Machine-learning estimates, not calculations

diamond cubic Si, Cl at an interstitial site neighboring B on a lattice site (Cl<sub>i</sub>–B<sub>Si</sub>) by ML-predicted HSE06 -> binding energy (positive if they attract) (B_Si(-1) + Cl_i(+1) → B_Si–Cl_i(0)) 0.77 eV
InGaZnO4 [P2/m], Ca on Zn's site next to Li on Zn's site, an ordered alloy by surrogate HSE06 -> binding energy (positive if they attract) (between neutral defects) 0.19 eV
HfO<sub>2</sub> [Pca2<sub>1</sub>, #29], vanadium at an interstitial site neighboring Cu at an interstitial site by ML-predicted HSE06 -> binding energy (positive if they attract) (Cu_i(-1) + vanadium_i(-3) → Cu_i–vanadium_i(-4)) 0.46 eV
A-La<sub>2</sub>O<sub>3</sub>, Ta substituting for La neighboring P substituting for O (Ta<sub>La</sub>–P<sub>O</sub>) by ML-HSE06 -> binding energy (positive if they attract) (Fermi level at the conduction band's bottom) 0.85 eV
4H-SiC, Pd substituting for C neighboring B substituting for C (Pd<sub>C</sub>–B<sub>C</sub>) by surrogate HSE06 -> binding energy (positive if they attract) (B_C(+1) + Pd_C(+2) → B_C–Pd_C(+3)) 1.13 eV
β-Ga2O3 [C2/m], Mg on Ga's site next to Sc on Ga's site by ML-predicted HSE06 (remark: shallow levels aren't counted) -> transition level above valence band (+1/0) 0.45 eV
monoclinic ZrO<sub>2</sub>, Fe<sub>i</sub> migration, q=+1 by estimated HSE06 -> migration barrier 2.69 eV
zinc-blende GaAs [F-43m, #216], N at an interstitial site neighboring Li substituting for Ga (N<sub>i</sub>–Li<sub>Ga</sub>) by ML-HSE06 (remark: shallow levels aren't counted) -> transition level below conduction band (0/-1) 1.16 eV
wurtzite BeO, H at an interstitial site neighboring La substituting for Be (H<sub>i</sub>–La<sub>Be</sub>) by estimated HSE06 -> binding energy (positive if they attract) (La_Be(-1) + H_i(-1) → La_Be–H_i(-2)) 0.42 eV
wurtzite AlN, Sb<sub>i</sub> migration, q=+1 by estimated r²SCAN -> migration barrier 1.54 eV
rutile SnO<sub>2</sub> [P4<sub>2</sub>/mnm, #136], Cu at an interstitial site neighboring F substituting for O (Cu<sub>i</sub>–F<sub>O</sub>) by ML-HSE06 -> binding energy (positive if they attract) (F_O(+1) + Cu_i(+1) → F_O–Cu_i(+2)) -0.22 eV
hexagonal GaN, C substituting for N neighboring As substituting for Ga (C<sub>N</sub>–As<sub>Ga</sub>) by ML-HSE06 (remark: shallow levels aren't counted) -> transition level above valence band (+1/-1) 3.1 eV
cubic BAs, Li at an interstitial site neighboring Re substituting for B (Li<sub>i</sub>–Re<sub>B</sub>) by surrogate HSE06 -> binding energy (positive if they attract) (Re_B(+2) + Li_i(+1) → Re_B–Li_i(+3)) -0.65 eV
diamond (C), F-vacancy complex (V<sub>C</sub>–F<sub>C</sub>) by ML-predicted HSE06 -> binding energy (positive if they attract) (Fermi level at the valence band's top) 4.11 eV
HfZrO<sub>4</sub> [Pc, #7], Te substituting for O neighboring P substituting for Zr (Te<sub>O</sub>–P<sub>Zr</sub>), an ordered alloy by ML-estimated HSE06 -> binding energy (positive if they attract) (P_Zr(-3) + Te_O(0) → P_Zr–Te_O(-3)) 1.57 eV
h-BN [P6<sub>3</sub>/mmc, #194], Co at an interstitial site neighboring Ge substituting for B (Co<sub>i</sub>–Ge<sub>B</sub>) by ML-estimated HSE06 -> binding energy (positive if they attract) (Fermi level at the conduction band's bottom) 1.07 eV
zinc-blende SiGe, Cr at an interstitial site neighboring Sn substituting for Ge (Cr<sub>i</sub>–Sn<sub>Ge</sub>), an ordered alloy by ML-estimated HSE06 -> binding energy (positive if they attract) (Fermi level at the conduction band's bottom) 0.12 eV
zincite (ZnO), Be at an interstitial site neighboring Re substituting for Zn (Be<sub>i</sub>–Re<sub>Zn</sub>) by estimated HSE06 (remark: shallow levels aren't counted) -> transition level above valence band (+4/+3) 1.27 eV
diamond-cubic Ge [Fd-3m, #227], Cl at an interstitial site neighboring Na on a lattice site (Cl<sub>i</sub>–Na<sub>Ge</sub>) by estimated HSE06 (remark: shallow levels aren't counted) -> transition level above valence band (-1/-2) 0.59 eV
hafnon (HfSiO<sub>4</sub>), Fe substituting for Hf neighboring Be substituting for Si (Fe<sub>Hf</sub>–Be<sub>Si</sub>) by estimated HSE06 (remark: shallow levels aren't counted) -> transition level above valence band (0/-1) 1.45 eV
beta-Si<sub>3</sub>N<sub>4</sub>, Zn substituting for Si neighboring Ti substituting for Si (Zn<sub>Si</sub>–Ti<sub>Si</sub>) by estimated HSE06 (remark: shallow levels aren't counted) -> transition level above valence band (-2/-3) 4.91 eV
rutile TiO<sub>2</sub>, P substituting for Ti neighboring F substituting for O (P<sub>Ti</sub>–F<sub>O</sub>) by ML-estimated HSE06 (remark: shallow levels aren't counted) -> transition level above valence band (0/-1) 3.19 eV
bixbyite Y<sub>2</sub>O<sub>3</sub>, Co<sub>i</sub> migration, q=+3 by ML-r²SCAN -> migration barrier 1.49 eV
α-quartz SiO<sub>2</sub> [P3<sub>2</sub>21, #154], Ga substituting for O neighboring C substituting for Si (Ga<sub>O</sub>–C<sub>Si</sub>) by ML-HSE06 -> binding energy (positive if they attract) (Fermi level at the conduction band's bottom) 2.12 eV